Surrogate-model predictions

At the ML-estimated r2SCAN+rVV10 level, a Hf(0001)/hexagonal NbN(101̄1) stack shows a work of separation of 4.19 J/m2. According to ML-estimated r2SCAN+rVV10, a VTc(100)/ZnAl₂Te₄(100) stack (remark: this method failed a lab check: work of separation) has a work of separation of 2.01 J/m2. At the ML-estimated r2SCAN+rVV10 level, a ScGe(010)/ScAuSn(110) stack (remark: this method failed a lab check: work of separation) shows a work of separation of 1.89 J/m2. According to ML-estimated r2SCAN+rVV10, a Pt₂Si(101)/V₂MoO₈(010) stack (remark: this method failed a lab check: work of separation) has a work of separation of 1.31 J/m2. At the ML-estimated r2SCAN+rVV10 level, a Th(111)/CuGaSe₂(110) stack (remark: this method failed a lab check: work of separation) shows a work of separation of 2.17 J/m2. According to ML-estimated r2SCAN+rVV10, R-3m SrSn2As2(0001) on I4/mcm RbN3(100) (remark: this method failed a lab check: work of separation) has a work of separation of 0.26 J/m2. At the ML-estimated r2SCAN+rVV10 level, a MoSi₂(110)/PtAl(111) stack shows a work of separation of 3.39 J/m2. At the ML-estimated r2SCAN+rVV10 level, Cmcm NiB(010) on I4/mmm VNi3(112) shows a work of separation of 4.02 J/m2. According to ML-estimated r2SCAN+rVV10, a BeTe(110)/monoclinic Al₂O₃(100) stack has a work of separation of 0.27 J/m2. At the ML-estimated r2SCAN+rVV10 level, a BaSnO₃(110)/RbLaS₂(0001) stack shows a work of separation of 0.3 J/m2. According to ML-estimated r2SCAN+rVV10, I4/m Ta4N5(100) on Fm-3m SrF2(111) (remark: this method failed a lab check: work of separation) has a work of separation of 1.43 J/m2. According to ML-estimated r2SCAN+rVV10, a TbMg(100)/CsAu(100) stack (remark: this method failed a lab check: work of separation) has a work of separation of 1.31 J/m2. According to ML-estimated r2SCAN+rVV10, C2/m TaAs2(20-1) on P-3m1 PtSe2(0001) has a work of separation of 0.55 J/m2. According to ML-estimated r2SCAN+rVV10, a Co₂FeAl(100)/LaOCl(001) stack (remark: this method failed a lab check: work of separation) has a work of separation of 0.92 J/m2. According to ML-estimated r2SCAN+rVV10, a CdTe(100)/Na₄OI₂(001) stack has a work of separation of 0.35 J/m2. According to ML-estimated r2SCAN+rVV10, Pmc21 ScAlN2(010) [wurtzite (10-10)] on Fm-3m NaH(100) has a work of separation of 1.02 J/m2.